Surrogate-model predictions

compound & functional & remark & interfacial work of separation [J/m^2] \\
\hline
P6/mmm ThIr5(10-10) on top of Cmcm ZrSi(010) & ML-estimated r2SCAN+rVV10 & - & 4.2 \\
Fm-3m TiC(100) on top of R-3c Zr3O(11-23) & ML-estimated r2SCAN+rVV10 & - & 3.7 \\
P4_2/mnm SnO2(110) on top of I4/mmm CaO2(001) & ML-estimated r2SCAN+rVV10 & - & 0.8 \\
Pbcn AlTaO4(010) on top of Fm-3m BaS(100) & ML-estimated r2SCAN+rVV10 & - & 1.4 \\
C2/m In2Ge2O7(110) on top of Fm-3m TbN(100) & ML-estimated r2SCAN+rVV10 & - & 1.8 \\
Fm-3m Ir(110) on top of I4_1md NbAs(001) & ML-estimated r2SCAN+rVV10 & - & 5.6 \\
Fm-3m Au(110) on top of Pm-3m HoRh(110) & ML-estimated r2SCAN+rVV10 & - & 3 \\
Fm-3m Co(100) on top of Pm-3m Ni3Si(111) & ML-estimated r2SCAN+rVV10 & - & 4.3 \\
P63/m Ti3Se4(11-20) on P213 PdGa(100) & ML-estimated r2SCAN+rVV10 & - & 0.7 \\
La(001) on ZrN(110) (rock salt structure) & ML-estimated r2SCAN+rVV10 & this method has passed no lab check, and failed one on pairs that react & 2.9 \\
Cmc21 WP2(021) on Fm-3m TiC(100) & ML-estimated r2SCAN+rVV10 & - & 1.6 \\
Fm-3m ZrN(100) on top of I4/m Ga2Te5(101) & ML-estimated r2SCAN+rVV10 & this method failed a lab check: work of separation & 1.2 \\
P6_3/mmc InGaO3(10-12) on top of Cmce P(010) & ML-estimated r2SCAN+rVV10 & - & 0.6 \\
Fd-3m ScNi2(110) on top of F-43m InP(110) & ML-estimated r2SCAN+rVV10 & this method failed a lab check: work of separation & 2.9 \\
Ta(110) on WO2(111) (tugarinovite structure) & ML-estimated r2SCAN+rVV10 & this method has passed no lab check, and failed one on pairs that react & 3.4 \\
P-3m1 PdTe2(0001) on top of P6_3/mcm Zr5Si3(0001) & ML-estimated r2SCAN+rVV10 & - & 2.6 \\